# A fitted model's guesses

With ML-r2SCAN meta-GGA, we obtain for Hf₄GaC₂Ag (P6̄m2) an A_U of 0.29.
With ML-r2SCAN meta-GGA, we obtain for Mg2Pr2Ge3 (Cmcm) an A_U of 0.214.